Estimates, from a fitted model

For each compound: ML-estimated bulk modulus B [gigapascals]; ML-estimated thermal conductivity κ [W/(m K)]; ML-estimated melting temperature T_m [kelvin]; ML-estimated characteristic Debye temperature [K]; ML-estimated average atomic volume [Å³ per atom]
NaCr(CO3)2: 68 4.31 1211 546 10.44
Co0.6Ni1.4GeC: 178 19.5 1158 411 10.77
Si3O8: 31.0 8.1 708 462 14.80
V1.5As0.5Ni3O8: 139 4.30 1550 532 10.76
Hf3N: 161 15.7 2533 275 17.15
K2Ag3Bi5Te6S4: 34.8 0.399 934 156 29.4
Sn2O6: 91 10.4 1234 402 12.35
In0.4N0.6SnTi2: 137 6.1 1704 350 16.27